At the ML-r²SCAN+rVV10 level, amorphous Sb72Al25W3 oxide (remark: a learned potential made the glass) shows a dens. of 5.4 g/cm³.

According to ML-HSE06, Fr2CuF8 in I4/mmm has an estimated energy gap of 2.3 eV.

At the ML-r²SCAN+rVV10 level, RbNa3Ag2As2 in Pm shows a hole effective mass m$_h$* of 1.0 mₑ.

At the ML-r2SCAN level, Sr$_2$Mg$_4$In$_2$O$_9$ in No. 12 shows an optical dielectric constant calculated with r2SCAN of 3.6.

According to ML-r²SCAN with HSE06's shift, melt-quenched amorphous Ta–Ti–Hf–P–O (21.5 at.% Ta, 3.5 at.% Ti, 2.7 at.% Hf, 1.8 at.% P and 70.5 at.% O) (remark: a learned potential made the glass; this method failed a lab check) has an estimated Tauc gap of 4.5 eV.

At the ML-r2SCAN level, La$_2$Pt$_4$In$_3$Si in No. 115 shows a ΔH$_f$ of -0.9 eV/atom.

According to ML-r²SCAN+rVV10, AlSi$_2$TePS in No. 156 (at 300 K) has a lattice contribution to thermal conductivity in the isotopically pure limit of 26 W m⁻¹ K⁻¹.

At the ML-r²SCAN+rVV10 with HSE06 band edges level, a H interstitial in Ag$_3$NbSe$_2$S$_2$ in No. 35 (remark: further charges may be stable) shows a (+/0) level relative to the valence band maximum of 1.0 eV.

According to ML-HSE06, interstitial Te in HgCd3Te4 in P-43m (remark: further charges may be stable) has a (+/0) level relative to the valence band maximum of 0.3 eV.

According to ML-r²SCAN with HSE06 band edges, N on Ge's site in Ge in Fd-3m (remark: further charges may be stable) has a (+/0) level relative to the valence band maximum of 0.4 eV.

According to ML-r2SCAN, Ti3Mn9PtRh4 in P-4m2 has a ħω_p of 2.6 eV.

According to ML-HSE06 with spin–orbit coupling, the HgMgS (68.75% Hg)/ZnCdSe (50% Zn) interface, (001) orientation, at the in-plane lattice constant of Si$_{0.5}$Ge$_{0.5}$ (remark: this method failed a lab check) has a ΔE$_c$ (Zn$_{0.5}$Cd$_{0.5}$Se relative to Hg$_{0.6875}$Mg$_{0.3125}$S) of 0.8 eV.

At the ML-r²SCAN+rVV10 with HSE06 band edges level, the monolayer PtSe$_2$/NbSe$_2$ interface (remark: this method failed a lab check) shows an n-type barrier height of 1.3 eV.

At the ML-r²SCAN with HSE06 band edges level, O-site F in bismuth(III) arsenate in No. 14 (in the growth that favours it most) (remark: further charges may be stable) shows a formation energy (E$_F$ = E$_g$/2) of 0.4 eV.

At the ML-HSE06 level, interstitial H in Cd4Te3Se in R3m (remark: further charges may be stable) shows a (+/0) level relative to the valence band maximum of 1.2 eV.

According to ML-r2SCAN, Ca$_3$SrZr$_2$O$_9$(010) surface in No. 15 (from the bulk band edges) has an ionization potential (IP) of 4.7 eV.

According to ML-r2SCAN, La$_3$PdSi$_3$(20$\bar{1}$) surface in No. 12 has a surface energy of 0.7 J m⁻².

According to ML-r2SCAN, Mg$_2$GeSiN$_4$ in No. 31 (at 300 K) has a lattice contribution to thermal conductivity in the isotopically pure limit of 69 W m⁻¹ K⁻¹.

According to ML-r2SCAN, Fe$_4$SnAs$_3$Se$_4$ in No. 1 has a ΔH$_f$ of -0.2 eV/atom.

According to ML-PBEsol, Al$_5$SnAs$_3$Te in No. 8 has a ΔH$_f$ of -0.3 eV/atom.

At the ML-r2SCAN level, Nb$_2$Ga in No. 136 shows a ΔH$_f$ of -0.4 eV/atom.

At the ML-r²SCAN+rVV10 level, Ba$_2$Mg$_5$Zn$_3$Te$_4$S$_6$(110) surface in No. 33 shows an ionization potential (IP) of 5.4 eV.

According to ML-r2SCAN, the (110) surface of Ba24Hf5VSe36 in P-1 has an ionization potential (IP) of 3.8 eV.

At the ML-r²SCAN+rVV10 with HSE06 band edges level, S-site N in FrCs$_9$YSb$_3$S$_{16}$ in No. 59 (remark: further charges may be stable) shows a (0/-) level relative to the valence band maximum of 1.8 eV.

At the ML-r2SCAN level, YGaGe in No. 156 shows a ΔH$_f$ of -0.7 eV/atom.

According to ML-HSE06, Rb$_6$HgPd$_2$F$_{12}$ in No. 2 has an estimated energy gap of 3.8 eV.

At the ML-r²SCAN+rVV10 with HSE06 band edges level, Cd on Te's site in Cu2CdSiTe4 in Pc (remark: further charges may be stable) shows a (0/-) level relative to the valence band maximum of 1.0 eV.

According to ML-r²SCAN+rVV10, Ca$_4$P$_2$O(001) covered by BaPd(010) (remark: this method failed a lab check) has a work of separation W$_{sep}$ of 0.6 J m⁻².

At the ML-r2SCAN level, a neutral Zr vacancy in ScZr$_3$Sb$_2$ in No. 99 (Zr-rich) shows an energy of formation of 1.4 eV.

At the ML-PBEsol level, Mn$_8$CrPt$_2$Rh$_{49}$ in No. 139 shows a ρ(300 K) of 24 μΩ cm.

According to ML-r2SCAN, MoRh3 on GaP(110) has an energy per unit interface area of 0.4 J m⁻².

At the ML-r2SCAN level, HfO$_2$ covered by crystalline HfTi, with 4.5 O/nm² at the interface (remark: a learned potential made the glass) shows an unrelaxed W$_{sep}$ of 3.7 J m⁻².